Surrogate-model predictions

When Au(111) grown on ScAl3(100) is calculated with ML-r2SCAN+rVV10, the ideal work of separation is 2.96 J/m2.
We ran ML-r2SCAN+rVV10 on Cs2S(100) grown on CaO2(001) and found that its ideal work of separation is 0.39 J/m2.
When Sc(0001) on Ta-ended Ta2AlC(0001) (211 MAX structure) is calculated with ML-r2SCAN+rVV10 (remark: this method has passed no lab check, and failed one on pairs that react), the ideal work of separation is 3.75 J/m2.
We ran ML-r2SCAN+rVV10 on HfH2(101) grown on Co2MnGa(100) and found that its ideal work of separation is 3.61 J/m2.
We ran ML-r2SCAN+rVV10 on P-6m2 NbN(10-12) on P-421c Pd4Se(100) and found that its ideal work of separation is 4.43 J/m2.
We ran ML-r2SCAN+rVV10 on Ibam Ba2ZnSb2(110) on R3m KNO3(11-20) and found that its ideal work of separation is 0.49 J/m2.
When the Ni(001)–calcium hexaboride-type YB6(111) interface is calculated with ML-r2SCAN+rVV10 (remark: this method has passed no lab check, and failed one on pairs that react), the ideal work of separation is 3.46 J/m2.
When Tl(0001) grown on Mg2SiO4(100) is calculated with ML-r2SCAN+rVV10 (remark: this method failed a lab check: work of separation), the ideal work of separation is 0.64 J/m2.
We ran ML-r2SCAN+rVV10 on BaO(100) grown on Cu3NbS4(100) and found that its ideal work of separation is 1.04 J/m2.
We ran ML-r2SCAN+rVV10 on hexagonal NbN(10-10) grown on Sm2O2Te(101) (remark: this method failed a lab check: work of separation) and found that its ideal work of separation is 0.95 J/m2.
When Ag(111) grown on NaHF2(11-20) is calculated with ML-r2SCAN+rVV10 (remark: this method failed a lab check: work of separation), the ideal work of separation is 0.37 J/m2.
We ran ML-r2SCAN+rVV10 on Ag(111) grown on CuAu3(111) and found that its ideal work of separation is 2.47 J/m2.
We ran ML-r2SCAN+rVV10 on Rh2P(110) grown on ThGe(100) and found that its ideal work of separation is 2.63 J/m2.
We ran ML-r2SCAN+rVV10 on hexagonal C(0001) grown on LuIr2(111) and found that its ideal work of separation is 1 J/m2.
When MgPd(100) grown on BP(110) is calculated with ML-r2SCAN+rVV10 (remark: this method failed a lab check: work of separation), the ideal work of separation is 2.47 J/m2.
When TmNiSb(110) grown on Ta3N5(023) is calculated with ML-r2SCAN+rVV10, the ideal work of separation is 1.83 J/m2.